Sample: rhombohedral Na7Si13 (space group #166). Known ML-estimated cell parameter c: 7.02 angstroms.